Machine-learning estimates, not calculations

Compound & Theory & Remark & Ideal work of separation [J/m^2] \\
\hline
Fe(110) on a LaGaO$_{3}$(120) substrate & ML-predicted r2SCAN+rVV10 & this method failed a lab check: a work of adhesion's change between two substrates & 1.65 \\
Sr$_{2}$Nb$_{5}$O$_{9}$(001) (P4/mmm) on a La$_{2}$BiO$_{2}$(101) (I4/mmm) substrate & ML-predicted r2SCAN+rVV10 & - & 1.1 \\
Ba$_{3}$P$_{4}$(110) (Fdd2) on an InP(110) (F$\bar{4}$3m) substrate & ML-predicted r2SCAN+rVV10 & - & 0.71 \\
MgGeP$_{2}$(110) (I$\bar{4}$2d) on a Mg$_{2}$Si(110) (Fm$\bar{3}$m) substrate & ML-predicted r2SCAN+rVV10 & - & 1.33 \\